Compound, Symmetry, Case, Method, Remark, Result
CaMg8Cd8Zn15Se32, P-4, -, ML-HSEsol, -, predicted band gap 2.36 eV
"amorphous Ga–Al–O (36.8 at.% Ga, 3.2 at.% Al and 60 at.% O)", -, -, ML-r2SCAN+rVV10, a learned potential made the glass, formation energy per atom (E_form) -2.10 eV per atom
Y₄BaSe₇, Pmn2₁, -, ML-r²SCAN, -, bulk modulus B_0 55 GPa
Rb₂LiFeF₆, Fm-3m, -, "ML-r2SCAN, quasi-harmonic to first order", -, average linear CTE at 300 K (r2SCAN) 34.3 ppm/K
Ca4Al2Si2O11, C2, Mg on Al's site, ML-r2SCAN with HSE06 band edges, further charges may be stable, (-/0) level relative to the valence band maximum 1.36 eV
(01-15) Ca₃GdTe₄ surface, R-3m, -, ML-r²SCAN, -, surface formation energy 0.50 J/m2
C2/m Ga₂O₃ (100)/Imma MgB₇ (011) interface, -, -, ML-r2SCAN+rVV10, this method failed a lab check, separation work 1.47 J/m2
amorphous Sc0.6Si0.4O1.7 on monolayer MoSe2, -, -, ML-r2SCAN with hybrid band edges, a learned potential made the glass; this method failed a lab check, CBO (Sc₀.₆Si₀.₄O₁.₇ relative to MoSe₂) 2.23 eV
Ti₁₀NbSn₆W₅N₂₆, Amm2, -, ML-r²SCAN, -, modulus of rigidity (G) 65 GPa
Y₈Mo₃W₉O₄₈, P2₁/c, -, ML-r²SCAN, -, effective mass of a hole (m*_h) 23.6 m_0
NdS₂, Immm, -, ML-r2SCAN+rVV10, -, effective mass of a hole (m*_h) 0.68 m_0
Fe₇In(PO₄)₈, P2₁2₁2₁, -, ML-r2SCAN+U and HSE06, -, static dielectric constant ε_0 6.9
CsTa(SiO4)2, P21, -, ML-r2SCAN+U, -, predicted band gap 3.68 eV
CaLaHf₅Ta₅Ir₈, P3m1, -, ML-r²SCAN, -, enthalpy of formation -0.77 eV per atom
(3 1 0) Cd₄LaSbSe₄ surface, I4/m, -, ML-r²SCAN, -, VBM depth below vacuum 4.96 eV
Sc3NiN4, Immm, "Ni and Sc on each other's sites, charge: 0", ML-r²SCAN, -, total energy change on exchanging the positions of two nearby atoms 2.26 eV
Ra₂Mg(BO₃)₂, P-1, -, ML-r²SCAN, -, static dielectric constant ε_0 11.7
BaAl₂Si₂O₈, P-1, -, ML-r²SCAN, -, modulus of rigidity (G) 36.5 GPa
1L-PdS₂/Ir (111), -, -, ML-r2SCAN+rVV10, -, W_ad (unrelaxed) 1.95 J/m2
Fm-3m CaF2(111) on C2/c Lu2SiO5(10-1), -, -, ML-r2SCAN+rVV10 with HSE06 band edges, -, VBO (CaF₂ − Lu₂SiO₅) -2.35 eV
Ca₃InP₃, Pnma, Ca antisite on the In site (Ca(In)), ML-HSE06, further charges may be stable, (-/0) level relative to the valence band maximum 0.03 eV
amorphous GeSiSe (atomic ratio Ge:Si:Se = 14:43:43), -, -, an ML model of a learned potential, -, density 3.59 g/cm³
beta-LiAsSe₂, -, -, ML-r²SCAN, -, bulk modulus B_0 22.6 GPa
CaSi₂S₅, P-1, "Ca and Si on each other's sites, charge: 0", ML-r²SCAN, -, total energy change on exchanging the positions of two nearby atoms 3.03 eV
bilayer In2S, -, -, ML-r2SCAN+rVV10, this method failed a lab check, interfacial work of separation 0.403 J/m2
Th₃Zn₂Si₃Au, C2/m, -, ML-r²SCAN, -, predicted band gap 0.00 eV
C₁₄H₁₂N₄, P2₁2₁2₁, -, ML-r2SCAN+rVV10, -, effective mass of a hole (m*_h) 6.7 m_0
NdPO4, I41/amd, -, ML-r²SCAN, -, average linear thermal expansion coefficient at 300 K 4.5 ppm/K
C5H5NaBi2O2, P21/c, -, ML-r2SCAN+rVV10, -, effective mass of a hole (m*_h) 0.98 m_0
Dy2Zr2O7, Fd-3m, -, ML-r²SCAN, 4f levels left out, predicted band gap 3.50 eV
I4/mmm NbGa₃ (101)/I-4 Cu₂ZnSnS₄ (100) interface, -, -, ML-r2SCAN+rVV10, this method failed a lab check, separation work 1.88 J/m2
"ZnCdSe (Zn content 18.75%)/In₀.₁₂₅Al₀.₈₇₅As₀.₃₇₅Sb₀.₆₂₅ interface, coherently strained to (001)-oriented Al₀.₉₃₇₅Ga₀.₀₆₂₅As₀.₄₃₇₅Sb₀.₅₆₂₅", -, -, ML-HSE06 + SOC, this method failed a lab check, CBO (In₀.₁₂₅Al₀.₈₇₅As₀.₃₇₅Sb₀.₆₂₅ − Zn₀.₁₈₇₅Cd₀.₈₁₂₅Se) 1.07 eV